Estimated by a model fitted to DFT

Compound	Case	Theory	Result
c-indium oxide	pair made of a hafnium-on-indium substitution and a sodium-on-indium substitution	ML-HSE06 hybrid DFT	E_b for neutral defects (isolated defects minus complex) 2.49 eV
AlN (aluminum nitride)	pair made of a magnesium-on-aluminum substitution and a silicon-on-nitrogen substitution	ML-estimated HSE06 hybrid DFT	E_b for Mg_Al^1- + Si_N^3+ ⇌ (Mg_Al-Si_N)^2+ (isolated defects minus complex) 2.36 eV
GaSb (gallium antimonide)	pair made of a beryllium-on-gallium substitution and a zirconium-on-gallium substitution	ML-estimated HSE06 hybrid DFT	E_b for Be_Ga^1- + Zr_Ga^1+ ⇌ (Be_Ga-Zr_Ga)^0 (isolated defects minus complex) 0.26 eV
cubic yttrium oxide	pair made of a lithium-on-yttrium substitution and a sulfur-on-oxygen substitution	estimated HSE06 hybrid DFT	E_b for Li_Y^2- + S_O^2+ ⇌ (Li_Y-S_O)^0 (isolated defects minus complex) 2.78 eV